Surrogate-model predictions

According to ML-HSE06, a N_i interstitial beside Li replacing a C atom in 4H-SiC in P63mc has a binding energy (positive if they attract) (Li_C(+1) + N_i(0) → Li_C–N_i(+1)) of 2.82 eV.

At the estimated HSE06 level, the first-neighbour pair formed by Li occupying one Ti site and one Hf atom in place of a host Ti atom in anatase TiO2 shows a binding energy when E_F lies at the conduction band's bottom of 0.01 eV.

According to ML-predicted HSE06, one Co atom in an interstitial position as a nearest neighbour of the C_Se substitutional defect in cubic ZnSe has a fixed-charge binding energy (q = 0) of 1.61 eV.

At the estimated HSE06 level, C on O's site next to interstitial O in monoclinic ZrO2 in P21/c shows a stabilization energy of the pair in C_O(-2) + O_i(-2) → C_O–O_i(-4) of -0.59 eV.

According to ML-HSE06, a nearest-neighbor pair of interstitial Ni and Si on the Al site in theta-Al2O3 has a defect-pair binding energy for Si_Al(-1) + Ni_i(0) → Si_Al–Ni_i(-1) of 1.06 eV.

At the surrogate HSE06 level, an extra, interstitial Mn atom beside a Cu_i interstitial in cubic BN shows a binding energy (positive if they attract) (Cu_i(+1) + Mn_i(0) → Cu_i–Mn_i(+1)) of 1.18 eV.

At the ML-HSE06 level, As occupying one Ga site immediately neighbouring a single Zn vacancy in InGaZnO4 in P2/m (an ordered alloy) shows a binding energy (positive if they attract) (Fermi level at the conduction band's bottom) of 1.17 eV.

According to estimated HSE06, a nearest-neighbor pair of a Be_Si substitution and As at a Si site in α-quartz SiO2 has a binding energy, neutral complex from neutral partners of 3.96 eV.

At the ML-HSE06 level, the nearest-neighbour pair of an extra O atom between lattice sites and La substituting for Ga in β-Ga2O3 shows a neutral complex dissociation energy of 0.44 eV.

At the surrogate HSE06 level, tin in place of one gallium atom next to zirconium substituting for gallium in hexagonal GaN shows a binding energy (positive if they attract) (Sn_Ga(+1) + Zr_Ga(+1) + 2 e⁻ → Sn_Ga–Zr_Ga(0)) of -0.28 eV.

According to surrogate HSE06, Ba on Hf's site next to W on Hf's site in hafnon, HfSiO4 has an energy gain upon Ba_Hf(-1) + W_Hf(+2) → Ba_Hf–W_Hf(+1) of 0.97 eV.

According to ML-estimated DFT-HSE06, interstitial N next to interstitial vanadium (V, which isn't a vacancy) in diamond cubic Si in Fd-3m has an E_bind (energy released on pairing) for N(i)′ + vanadium(i)• → (N(i)–vanadium(i))× of 2.29 eV.

At the estimated HSE06 level, the nearest-neighbour configuration of the F_As substitutional defect and one Ti atom in place of a host Ga atom in zinc-blende GaAs in F-43m shows a binding energy of the pair in charge state 0 of 0.79 eV.

According to estimated HSE06, the 1NN complex of Ag at a site normally held by Al with As at a site normally held by N in wurtzite AlN has a charge-neutral pair binding energy of 2.19 eV.

At the estimated HSE06 level, the Mg-on-Hf substitution adjacent to a single B atom replacing Hf in HfO2 in Pca21 shows a defect-pair binding energy for B_Hf(-2) + Mg_Hf(-2) → B_Hf–Mg_Hf(-4) of -0.26 eV.

At the estimated HSE06 level, Ag on Ge's site next to Br on O's site in alpha-quartz GeO2 in P3121 shows a charge-conserving binding energy for Ag_Ge(-3) + Br_O(+1) → Ag_Ge–Br_O(-2) of 3.14 eV.